ML estimates

Q: What does ML-r²SCAN+rVV10 give for C13F9N3Se6S2 (P-1)?
A: The energy of formation is -0.36 eV per atom.